Surrogate-model predictions for real and hypothetical materials:

Task: estimate the ML-r2SCAN+U result for MnMo12O48Sc11 (space group P4/mcc).
Answer: bulk modulus B_0 209 GPa

Q: What does ML-DFT (r2SCAN) give for Zr15Ni16Mg14Sb2 (space group Fmm2)?
A: The bulk modulus B_0 is 100 GPa.

Q: What does ML-DFT (r2SCAN) give for Cu3O12Ru4 (space group Im-3)?
A: The bulk modulus B_0 is 242 GPa.

Q: What does ML-DFT (r2SCAN) give for FeHfRu3Ti (space group P3m1)?
A: The bulk modulus B_0 is 225 GPa.

Q: What does ML-DFT (r2SCAN) give for Fe5Hf6Rh4Zn24 (space group I4mm)?
A: The bulk modulus B_0 is 126 GPa.

Task: estimate the ML-r2SCAN+rVV10 result for Co3NiAs2O9 (space group P-3).
Answer: bulk modulus B_0 159 GPa

Task: estimate the ML-r2SCAN+rVV10 result for Na2Se3U (space group C2/m).
Answer: bulk modulus B_0 37.0 GPa

Q: What does ML-DFT (r2SCAN) give for AgBaGa2Sn (space group Imm2)?
A: The bulk modulus B_0 is 53 GPa.

Q: What does ML-DFT (r2SCAN) give for B2BeNa2O5 (space group P21)?
A: The bulk modulus B_0 is 73 GPa.

Q: What does ML-r2SCAN+U give for S7Se14Si4V2W3 (space group P3m1)?
A: The bulk modulus B_0 is 27.7 GPa.

Task: estimate the ML-DFT (r2SCAN) result for Ba3AgTa2O9 (space group C2/m).
Answer: bulk modulus B_0 132 GPa

Task: estimate the ML-DFT (PBEsol) result for B2C4Y (space group Cmcm).
Answer: bulk modulus B_0 176 GPa

Q: What does ML-DFT (r2SCAN) give for YPd2Al (space group P63/mmc)?
A: The bulk modulus B_0 is 111 GPa.

Task: estimate the ML-DFT (r2SCAN) result for Ca2CuMg3 (space group P3m1).
Answer: bulk modulus B_0 33.4 GPa

Task: estimate the ML-DFT (r2SCAN) result for SrCa2Nb2O8 (space group I-4).
Answer: bulk modulus B_0 89 GPa

Task: estimate the ML-DFT (r2SCAN) result for BaCd2InSn (space group P6/mmm).
Answer: bulk modulus B_0 40.4 GPa

Q: What does ML-r2SCAN+rVV10 give for AsTe5Y6 (space group C2/m)?
A: The bulk modulus B_0 is 67 GPa.

Q: What does ML-DFT (r2SCAN) give for Cs2Bi2AsO3F7 (space group C2/c)?
A: The bulk modulus B_0 is 36.6 GPa.

Q: What does ML-r2SCAN+U give for AlCl4O2W (space group C2/m)?
A: The bulk modulus B_0 is 37.2 GPa.

Q: What does ML-DFT (r2SCAN) give for Ca2Ga3Hg4In3O15 (space group P-1)?
A: The bulk modulus B_0 is 119 GPa.

Q: What does ML-r2SCAN+rVV10 give for Cu2S3Si (space group Cmc21)?
A: The bulk modulus B_0 is 92 GPa.

Task: estimate the ML-DFT (r2SCAN) result for Y3Cu2W2O13 (space group C2).
Answer: bulk modulus B_0 150 GPa

Q: What does ML-DFT (r2SCAN) give for Hf3MgNi2Pt2 (space group Cmmm)?
A: The bulk modulus B_0 is 155 GPa.

Q: What does ML-DFT (PBEsol) give for ordered NbS0.75Se0.25 (space group I-43m)?
A: The bulk modulus B_0 is 163 GPa.